Estimates for ideal, clean interfaces

Formula; Functional; Remark; Ideal work of separation [J/m²]
P4/mmm SrNb4O6(001) on Fm-3m PbTe(100); ML-r²SCAN+rVV10; this method failed a lab check: work of separation; 0.77
F-43m GaSb (110) on top of F-43m TiCoSb (110); ML-r²SCAN+rVV10; -; 2.43
P-4m2 AlInAs2(112) [zincblende (110)] on Pbcn Rh2S3(001); ML-r²SCAN+rVV10; -; 1.42
Ga (010)/Ta2C (01−12) interface; ML-r²SCAN+rVV10; this method has passed no lab check, and failed one on pairs that react; 3.48
Ia-3 Dy2O3(110) on Fm-3m Rb2S(110); ML-r²SCAN+rVV10; -; 0.88
Cu3Au (111)/GaN (10−10) interface; ML-r²SCAN+rVV10; this method failed its lab check; 1.81
Fm-3m PtSn2 (110) on top of Fddd Sc2Se3 (001); ML-r²SCAN+rVV10; this method failed a lab check: work of separation; 0.61
P-6m2 NbN (10-11) on top of R32 Ni3S2 (10-11); ML-r²SCAN+rVV10; -; 3.07
Im-3m Fe (100) on top of Fd-3m LaMg2 (100); ML-r²SCAN+rVV10; -; 2.59
P6_422 TaSi2 (0001) on top of Pnma BiF3 (101); ML-r²SCAN+rVV10; this method failed a lab check: work of separation; 1.26
Hf (0001)/IrSi (011) interface; ML-r²SCAN+rVV10; this method has passed no lab check, and failed one on pairs that react; 4.4
P6/mmm TiB2 (10-12) on top of Fm-3m PbS (111); ML-r²SCAN+rVV10; this method failed a lab check: work of separation; 2.23
I4/mmm SrGa4 (103) on top of Pbam Y4C5 (110); ML-r²SCAN+rVV10; -; 1.47
I4/mmm TiAl3 (101) on top of Pbcn V2C (110); ML-r²SCAN+rVV10; -; 4.66
Fm-3m Co2FeAl (111) on top of Cmcm YSi (111); ML-r²SCAN+rVV10; -; 3.48
F-43m LiAlSi (100) on top of P6_3/mmc LaSeF (10-10); ML-r²SCAN+rVV10; -; 1.14
P6_3/mmc Ti2AlN (10-10) on top of R-3m MgCN2 (01-12); ML-r²SCAN+rVV10; this method failed a lab check: work of separation; 0.58
Fm-3m TbAs (100) on top of I4/mmm Cs2HgO2 (110); ML-r²SCAN+rVV10; this method failed a lab check: work of separation; 0.72
Pm-3m ZrRh3(100) on I4/mcm Ta2Ni(211); ML-r²SCAN+rVV10; -; 6.2
P42/mnm MgTa2O6(100) on Fm-3m PbS(100); ML-r²SCAN+rVV10; -; 0.35
R-3m Ca2PI (10-14) on top of Pm-3m KHgF3 (110); ML-r²SCAN+rVV10; -; 1.51
Pm-3m ScRh3(111) on P6/mmm CoSn(0001); ML-r²SCAN+rVV10; -; 4.37
I4/mmm WSi2 (101) on top of C2/m Al2O3 (100); ML-r²SCAN+rVV10; this method failed a lab check: work of separation; 0.32
P63/mcm Zr5Si3(10-10) on P4/nmm LaOF(100); ML-r²SCAN+rVV10; this method failed a lab check: work of separation; 1.69
Cmcm FeAl6 (111) on top of P-62m Pd2Ge (10-10); ML-r²SCAN+rVV10; -; 3.11
P6_222 NbSi2 (0001) on top of Fm-3m RbH (110); ML-r²SCAN+rVV10; this method failed a lab check: work of separation; 1.06
Fddd TiSi2 (001) on top of P6_3mc PbI2 (0001); ML-r²SCAN+rVV10; this method failed a lab check: work of separation; 0.58
Pnnm CuSe2 (101) on top of Pnma NiSi (111); ML-r²SCAN+rVV10; -; 1.75
Cmcm InI (111) on top of Fm-3m Na2O (111); ML-r²SCAN+rVV10; -; 0.45
R-3m CuCrO2 (1-102) on top of I4_1/amd Mg2NF (001); ML-r²SCAN+rVV10; -; 1.58
Pm-3m SrTl (100) on top of Pm-3m NbIr3 (110); ML-r²SCAN+rVV10; -; 3.27
Fm-3m Al (110) on top of R-3m BaSiF6 (10-10); ML-r²SCAN+rVV10; this method failed a lab check: work of separation; 0.25